Surrogate-model predictions

Within ML-predicted r2SCAN+rVV10, orthorhombic Ag2SO4 (011) on an orthorhombic BaZnF4 (010) substrate is found to have a work of separation per unit area of 0.66 J/m².